A fitted model's guesses for known or invented materials (not calculations):

[ML-r2SCAN + SOC] monoclinic Ti2VO6 (C2/m): spin-orbit-induced spin splitting in the valence band = 0.00 meV
[ML-r2SCAN + SOC] tetragonal MnGeO4 (I41md): spin-orbit-induced spin splitting in the valence band = 0.00 meV
[ML-r2SCAN + SOC] BeZn2AsCl3 (P1): spin-orbit-induced spin splitting in the valence band = 1.68 meV
[ML-r2SCAN + SOC] monoclinic C17H8Br2O3 (C2/c): spin-orbit-induced spin splitting in the valence band = 0.00 meV
[ML-r2SCAN + SOC] rhombohedral BHSe2 (R3m): spin-orbit-induced spin splitting in the valence band = 1.60 meV
[ML-r2SCAN + SOC] monoclinic SrZrSiO5 (C2/c): spin-orbit-induced spin splitting in the valence band = 0.00 meV
[ML-r2SCAN + SOC] triclinic Li3Ce2AgS6 (P-1): spin-orbit-induced spin splitting in the valence band = 0.00 meV
[ML-r2SCAN + SOC] C10H14NO5P (P21): spin-orbit-induced spin splitting in the valence band = 0.01 meV
[ML-r2SCAN + SOC] NiTaPS5 (P-1): spin-orbit-induced spin splitting in the valence band = 0.00 meV
[ML-r2SCAN + SOC] monoclinic SrCaAuAs (P21): spin-orbit-induced spin splitting in the valence band = 36.98 meV
[ML-r2SCAN + SOC] cubic SnSrF4 (Fd-3m): spin-orbit-induced spin splitting in the valence band = 0.00 meV
[ML-r2SCAN + SOC] rhombohedral Cs2RbLu3F12 (R-3m): spin-orbit-induced spin splitting in the valence band = 0.00 meV